Estimates for ideal, clean interfaces

compound	method	remark	W_sep [J m⁻²]
R-3m Sb(01-15) on I4/mcm KInTe2(100)	ML-predicted r2SCAN+rVV10	this method failed a lab check: work of separation	0.22
Sn (110) [I41/amd]/MgAu (111) [Pm-3m] junction	ML-predicted r2SCAN+rVV10	-	1.59
PbTiO3 (100) [P4mm]/InGaP2 (001) [P-4m2] [zincblende (100)] junction	ML-predicted r2SCAN+rVV10	-	1.31
Cu2GeTe3 (010) [Imm2]/Ag2BaS2 (10-11) [P-3m1] junction	ML-predicted r2SCAN+rVV10	this method failed a lab check: work of separation	0.42
Ni3Si (111) [Pm-3m]/NiTiO3 (0001) [R-3] junction	ML-predicted r2SCAN+rVV10	this method failed a lab check: work of separation	1.33
Fd-3m LuIr2(110) on Cc Cu2GeS3(010)	ML-predicted r2SCAN+rVV10	this method failed a lab check: work of separation	2.74
IrGe4 (10-10) [P3121]/PbTiO3 (100) [P4mm] junction	ML-predicted r2SCAN+rVV10	this method failed a lab check: work of separation	0.91
CuAu3 (110) [Pm-3m]/NiSi2 (110) [Fm-3m] junction	ML-predicted r2SCAN+rVV10	-	2.66
TbMg (100) [Pm-3m]/BaSnO3 (100) [Pm-3m] junction	ML-predicted r2SCAN+rVV10	this method failed a lab check: work of separation	3.78
YSi2 (101) [I41/amd]/Sc2C (01-11) [P-3m1] junction	ML-predicted r2SCAN+rVV10	-	2.63
P21/c MoO2(010) on R-3m PtCoO2(0001)	ML-predicted r2SCAN+rVV10	-	3.69
I4/mcm Ni2B(211) on P63/mmc La(0001)	ML-predicted r2SCAN+rVV10	-	3.45
I4/mmm Y2BiO2(001) on I4/mmm Tb2O2Te(101)	ML-predicted r2SCAN+rVV10	this method failed a lab check: work of separation	1.54
Ir (001)/V2O5 (001)	ML-predicted r2SCAN+rVV10	this method failed a lab check: a work of adhesion's change between two substrates	1.16
TbZn (110) [Pm-3m]/LaGa2 (10-11) [P6/mmm] junction	ML-predicted r2SCAN+rVV10	-	2
Cmcm TaB(001) on R-3 ZnTiO3(0001)	ML-predicted r2SCAN+rVV10	this method failed a lab check: work of separation	2.35